At the ML-DFT (r2SCAN) level, SrHfGeO5 (C2/c, #15) shows a clamped-ion dielectric permittivity ε(∞) of 3.51. At the ML-HSEsol level, Sr2CdO2I2 (C2/m, #12) shows a clamped-ion dielectric permittivity ε(∞) of 3.95. At the ML-DFT (r2SCAN) level, SrAu2Cl8 (I422, #97) shows a clamped-ion dielectric permittivity ε(∞) of 3.47. According to ML-DFT (r2SCAN), Ag3S2O7 (R3m, #160) has a clamped-ion dielectric permittivity ε(∞) of 3.39. At the ML-DFT (r2SCAN) level, Ca3MgSe4 (P4/mmm, #123) shows a clamped-ion dielectric permittivity ε(∞) of 5.38. At the ML-r2SCAN+U and HSE06 level, Li3AlF6 (Pna21, #33) shows a clamped-ion dielectric permittivity ε(∞) of 1.92. According to ML-r2SCAN and r2SCAN+rVV10, Rh2Sr3S2Cl8 (C2/m, #12) has a clamped-ion dielectric permittivity ε(∞) of 4.21. According to ML-hybrid DFT (HSE06), Sr3In3N5 (C2/c, #15) has a clamped-ion dielectric permittivity ε(∞) of 6.07. According to ML-r2SCAN+U and HSE06, FeCo7Hg24I6F42 (P21/c, #14) has a clamped-ion dielectric permittivity ε(∞) of 3.84. At the ML-r2SCAN and PBEsol+U level, YSc4InAg6S12 (P1, #1) shows a clamped-ion dielectric permittivity ε(∞) of 8.8. At the ML-DFT (r2SCAN) level, Sr2PbS4 (Ama2, #40) shows an ε∞ (r2SCAN) of 5.28. At the ML-DFT (r2SCAN) level, K4Ac2PbSBr10 (I41/amd) shows an ε∞ (r2SCAN) of 3.16. At the ML-r2SCAN and HSE06 level, K4Ta3NbO12 (Amm2, #38) shows a clamped-ion dielectric permittivity ε(∞) of 4.39. At the ML-DFT (r2SCAN) level, Li2ThS3 (C2/m, #12) shows an ε∞ (r2SCAN) of 5.30. At the ML-DFT (r2SCAN) level, Hf6AlC6N17 (P3m1) shows an ε∞ (r2SCAN) of 5.09. At the ML-hybrid DFT (HSE06) level, Cd2Sb2O2Te3 (C2/m, #12) shows a clamped-ion dielectric permittivity ε(∞) of 14.1. At the ML-DFT (r2SCAN) level, PdMoO4 (Pc, #7) shows a clamped-ion dielectric permittivity ε(∞) of 9.6. At the ML-DFT (r2SCAN) level, HgGdO2 (R32, #155) shows an ε∞ (r2SCAN) of 5.26. According to ML-DFT (r2SCAN), Ba2VCl6 (P21/c, #14) has a clamped-ion dielectric permittivity ε(∞) of 3.13. According to ML-DFT (r2SCAN), Cs3HS2O8 (C2/m) has an ε∞ (r2SCAN) of 2.40. According to ML-hybrid DFT (HSE06), Ca2CdSbP (Cmc21, #36) has a clamped-ion dielectric permittivity ε(∞) of 9.2. At the ML-r2SCAN+U and HSE06 level, SbMg2FeO6 (R3, #146) shows a clamped-ion dielectric permittivity ε(∞) of 3.92. According to ML-r2SCAN and r2SCAN+rVV10, K3IBrCl (C2, #5) has a clamped-ion dielectric permittivity ε(∞) of 2.48. At the ML-DFT (r2SCAN) level, FrCeZnSe3 (P-1, #2) shows a clamped-ion dielectric permittivity ε(∞) of 4.89.